PrFe3(BO3)4 | ML-estimated highest optical phonon frequency | 1304 cm-1
Li4 P2 Zn1 is characterized by an ML-estimated highest phonon frequency of 492 cm⁻¹.